CaSn₂Se₃ (Immm, No. 71) by ML-r²SCAN shifted to the HSE06 gap -> estimated optical absorption onset relative to E_g 0.116 eV
NaTlThCl₆ (P3̄1c, No. 163) by ML-r²SCAN+rVV10 shifted to the HSE06 gap -> estimated optical absorption onset relative to E_g 0.268 eV
CsSrTaTeO₈ (Cm, No. 8) by ML-r²SCAN shifted to the HSE06 gap -> estimated optical absorption onset relative to E_g 0.554 eV
CaAl₂HfO₆ (C2, No. 5) by ML-r²SCAN shifted to the HSE06 gap -> estimated optical absorption onset relative to E_g 0.265 eV